Estimates, from a fitted model

For each compound: ML-estimated band gap E_g [eV]; ML-estimated Debye temperature [kelvin]
Cs₂SnBr₀.₃₅Cl₅.₆₅ 4.32, 130
CsPbBr₁.₈₁Cl₁.₁₉ 2.55, 130
Cs₂WO₁.₉Cl₄.₁ [Fm-3m] 3.07, 120
Zn2Ti0.75Si0.25O4 [Fd-3m] 3.56, 540
Rb2AgBiF6 [Fm-3m] 3.62, 210
Zn₂AlSbO₆ 4.19, 560
Lu₃K₇Si₂O₁₂ 5.16, 350
PtSe 0.76, 190